Surrogate-model predictions

At the estimated HSE06 level, Siᵢ migration in ordered ferroelectric Hf₀.₅Zr₀.₅O₂ (net charge 0) shows a migration barrier of 1.28 eV.